orthorhombic Ag3AlSc3 (space group Cmcm, orthorhombic) / ML-r²SCAN / E_f -0.3 eV/atom
HfSiS/1L-PtSe2 contact / ML-r2SCAN+rVV10 / unrelaxed separation energy per unit area 0.3 J m-2
monoclinic GaKO12Pb5 (space group C2/m, monoclinic) / ML-r²SCAN / static dielectric constant 15
a-Ge0.87Ba0.13O1.41N0.31 / ML-r2SCAN+rVV10 (remark: a learned potential made the glass) / E_form -1.6 eV/atom
In(101)/MgWO4(−111) / ML-r2SCAN+rVV10 with HSE06 band edges / Schottky barrier height for electrons 0.5 eV
HfPt3 on α-Ga2O3(0001) / ML-r2SCAN with HSE06 band edges (remark: this method failed a lab check) / Schottky barrier height for electrons 0.9 eV
tetragonal Ba3O7Po2 (space group I4/mmm, tetragonal), (101)-oriented surface, from the bulk band edges / ML-r²SCAN / E_vac − E_VBM 3.2 eV
tetragonal BiBr2LaO2 (space group P4mm, tetragonal) / ML-r2SCAN+rVV10 / effective mass of a hole (m*h) 1.7 m₀